| Formula | Space group | Method | Result |
|---|---|---|---|
| CaIr₈W₈C₇ | No. 215 | ML-r2SCAN | θCW 28 K |
| Sr₂₂Pa₁₀O₄₇ | No. 144 | ML-r2SCAN shifted to the HSE06 gap | photovoltaic efficiency limit of a 0.5 μm film from direct optical transitions 0.1 % |